These calculated values have been blurred a little, so none is exact

Q: What does approximate HSE06 give for the 1NN complex of the Sc_Hf substitutional defect with Y substituting for Hf in polar orthorhombic HfO2 (remark: the host may rearrange around Sc_Hf–Y_Hf(0))?
A: The charge transition level (0/-2) below the conduction band minimum is 5.1 eV.

Q: What does approximate HSE06 give for one O atom in an interstitial position paired with substitutional Hf on the Si site at nearest-neighbour distance in beta-Si3N4?
A: The 0/-2 level below the conduction band minimum is 3.13 eV.

Task: estimate the approximate HSE06 result for F on N's site next to Si on Ga's site in hexagonal GaN.
Answer: +3/+1 level below the conduction band minimum 0.96 eV